Estimated by a model fitted to DFT

With ML-HSE06, we obtain for S on C's site next to Sn on C's site in 4H-SiC (P63mc) (remark: shallow levels aren't counted) a transition level above valence band (+2/+1) of 2.57 eV.